Q: What does ML-r²SCAN give for the (010) facet of orthorhombic ZnMgS2 [Pca21] (from the bulk band edges)?
A: The ionization potential is 6.68 eV.

Q: What does ML-r²SCAN give for the (10-3) facet of monoclinic tellurium disulfide [C2] (from the bulk band edges)?
A: The ionization potential is 5.40 eV.

Q: What does ML-HSE06 give for the (001) facet of triclinic SnLi3B5O10 [P-1] (from the bulk band edges)?
A: The ionization potential is 6.48 eV.

Q: What does ML-HSE06 give for the (100) surface of Bi3Sb5S12 [C2/m] (from the bulk band edges)?
A: The ionization potential is 5.77 eV.

Task: estimate the ML-r²SCAN+rVV10 result for the (001) facet of monoclinic mercuric telluride [P2] (from the bulk band edges).
Answer: ionization potential 4.99 eV

Q: What does ML-r²SCAN give for the (010) facet of triclinic PdKRbTeO5 [P-1] (from the bulk band edges)?
A: The ionization potential is 3.75 eV.

Task: estimate the ML-HSE06 result for the (100) facet of monoclinic Ga15Zn8BO32 [C2/c] (from the bulk band edges).
Answer: ionization potential 7.56 eV

Q: What does ML-HSE06 give for the (100) facet of tetragonal strontium magnesium molybdenum oxide (from the bulk band edges)?
A: The ionization potential is 7.18 eV.

Q: What does ML-HSE06 give for the (102) facet of orthorhombic lanthanum orthoferrite [Pnma] (from the bulk band edges)?
A: The ionization potential is 6.21 eV.

Task: estimate the ML-HSE06 result for the (110) facet of monoclinic Mg9Sb4P2 [C2/m] (from the bulk band edges).
Answer: ionization potential 4.22 eV

Task: estimate the ML-HSE06 result for the (100) facet of orthorhombic CoAcO3 [Pnma] (from the bulk band edges).
Answer: ionization potential 6.75 eV

Task: estimate the ML-HSE06 result for the (102) facet of tetragonal Bi2ErO4Br [P4/mmm] (from the bulk band edges) (remark: 4f levels left out).
Answer: ionization potential 6.35 eV

Q: What does ML-r²SCAN+rVV10 give for the (210) facet of orthorhombic In2GeSe4 [Pnma] (from the bulk band edges)?
A: The ionization potential is 5.47 eV.

Task: estimate the ML-r²SCAN+rVV10 result for the (100) facet of monoclinic CuTb2CsSe4 [P21] (from the bulk band edges) (remark: 4f levels left out).
Answer: ionization potential 4.05 eV

Task: estimate the ML-r²SCAN result for the (011) facet of orthorhombic MgBa3Si2 [Ibam] (from the bulk band edges).
Answer: ionization potential 2.54 eV

Task: estimate the ML-r²SCAN+U result for the (10-11) facet of rhombohedral yttrium nickel manganite [R-3] (from the bulk band edges).
Answer: ionization potential 4.84 eV